ML-r²SCAN+U predicts that Ba3 Ir2 O18 Pt3 Rh4 (Pbam) has an average volume per atom of 12.8 Å^3/atom.

ML-r²SCAN+rVV10 gives SiC(110) (F-43m) with a monoclinic TiS3(001) overlayer, lattice match 2 an interface dipole of 0.12 eV.

ML-r²SCAN+rVV10 predicts that K1 Li2 P1 Se4 (I-42m) has a spacing of the two lowest CBs of 2.16 eV.

ML-r²SCAN shifted to the HSE06 gap gives CsKGd2O4 (cesium potassium gadolinium oxide) (P-6m2) an ordinary refractive index at 589 nm of 1.95.